Estimates, from a fitted model

For each compound: ML-estimated enthalpy of formation from the elements [eV/atom]; ML-estimated characteristic Debye temperature [K]; ML-estimated thermal conductivity [W m⁻¹ K⁻¹]
tetragonal FeGa7 (I4/mmm, no. 139), -0.13 336 12.4
AsF3, -2.19 186 1.29
cubic HfIn1.43Zn1.57 (Pm-3m, no. 221), -0.31 291 44.5
Cu3SiTe4, -0.17 221 6.7
MgN2O6, -0.97 355 3.21
CsAs(HS2)2, -0.50 163 1.08
SbOBr, -1.13 173 1.48
WSeBr4, -0.52 117 1.05
SnSb3NCl16, -0.77 143 0.65
cubic Sr2IrS4 (Fd-3m, no. 227), -1.46 253 1.50
K3Tl7Te12, -0.41 113 0.457
Zn2Cu3, -0.10 315 147
RhSn4, -0.30 247 16.7
TbIO, -3.00 204 2.86
PrFO, -4.16 385 4.90
cubic KAl (Pm-3m, no. 221), 0.00 225 11.2
monoclinic TiSeO5 (P21/m, no. 11), -1.80 423 3.36
Si2Au, -0.03 321 16.2
MnAs3N3O5, -0.84 277 2.63
Cs2HfBe3FeS7, -1.39 273 1.23
Rb5TlO4, -1.27 179 1.19
GeHg2, 0.09 123 11.8
hexagonal Sc2Ta (P63/mmc, no. 194), -0.03 270 14.3
Al6S7, -1.15 412 7.2